Machine-learning estimates, not calculations

At the ML-HSE06 level, the nearest-neighbour pair of Nb on the In sublattice and substitutional W on the In site in bixbyite In2O3 shows a complex binding energy, Nb_In(+2) + W_In(+3) → Nb_In–W_In(+5) of -1.68 eV. According to ML-estimated HSE06, the Mo_Hf-Cu_i pair in monoclinic HfO2 (remark: shallow levels aren't counted) has a location of ε(0/-2) above the valence band edge of 4.97 eV. According to estimated HSE06, substitutional Al on the Si site in the first coordination shell of C at a site normally held by Hf in zircon-type HfSiO4 (remark: shallow levels aren't counted) has a ε(-4/-5) above the valence band maximum of 6.64 eV. At the surrogate HSE06 level, the Si_Ti-Ti_i complex in rutile TiO2 in P42/mnm shows a binding energy associated with Si_Ti(0) + Ti_i(0) → Si_Ti–Ti_i(0) of 0.48 eV.